A fitted model's guesses (not simulated directly)

formula & space group & case & theory & result \\
\hline
SnMg14AlO16 & Pmmm & at 300 K & ML-DFT (r2SCAN) & monoisotopic lattice thermal conductivity 9.5 W/(m·K) \\
ordered MgSe0.2S0.8 & R-3m & temperature: 300 & ML-r2SCAN+rVV10 & direction-averaged phonon thermal conductivity of the isotopically pure crystal at 300 K from the Boltzmann transport equation with r2SCAN 6.8 W/(m·K) \\